Machine-learning estimates, not calculations

Fm-3m HoS(100) on Pm-3m ScRh3(100) / ML-estimated r²SCAN+rVV10 / ideal work of separation: 3.09 J/m²